Values estimated by a neural network (not simulated directly).

| Crystal | Symmetry | Theory | Result |
|---|---|---|---|
| Ag5Bi3F | I4/mcm | ML-r2SCAN+rVV10 | vibrational free energy (600 K) -266 meV/atom |
| tetragonal zinc germanide (ZnGe4) | I4/mmm | ML-r²SCAN | interband ε2 (1 eV) 16.7 |